# Machine-learning estimates (not calculations)

We ran ML-r2SCAN+rVV10 on Ag(111) deposited on MgMoN2(10-10), lattice match 2 (remark: this method failed a lab check) and found that its ideal work of separation (W_sep) is 1.40 J/m2.